SrLaPt2P2 (strontium lanthanum platinum phosphide) (P6_3/mmc) by ML-DFT (r2SCAN) → estimated bandgap energy 0.0 eV